Y6Nb23 (space group Fm-3m, cubic) was studied in ML-DFT (r2SCAN), where its color coordinate L* equals 80.7.
Sc8Si5Ge5Pd4 (space group P2/m, monoclinic) was studied in ML-DFT (r2SCAN), where its color coordinate L* equals 76.1.
Within ML-DFT (r2SCAN), Zr2CrIr (space group P4/mmm) is found to have a color coordinate L* of 79.0.
Within ML-DFT (r2SCAN), Mn4OIrAl2 (space group P-4m2, tetragonal) is found to have a color coordinate L* of 73.8.
La2AsO2 (space group I4/mmm) was studied in ML-DFT (r2SCAN), where its color coordinate L* equals 39.8.
Within ML-r²SCAN+rVV10, PtGe2Se4 (space group P-42m) is found to have a color coordinate L* of 64.5.
Within ML-r²SCAN+rVV10, Bi2Sn5S8 (space group P-3m1, trigonal) is found to have a color coordinate L* of 76.7.
DyFe12B6 (space group R-3m, rhombohedral) was studied in ML-DFT (r2SCAN), where its color coordinate L* equals 78.2.
Mn7PbSe9 (space group I4/mcm, tetragonal) was studied in ML-DFT (r2SCAN), where its color coordinate L* equals 67.2.
Within ML-DFT (r2SCAN), Al2Sn (space group Cmcm, orthorhombic) is found to have a color coordinate L* of 95.9.
Within ML-DFT (r2SCAN), Sc4InFeW2 (space group R-3m, rhombohedral) is found to have a color coordinate L* of 76.1.
Within ML-DFT (r2SCAN), CrAlNiGa (space group Fmmm, orthorhombic) is found to have a color coordinate L* of 76.4.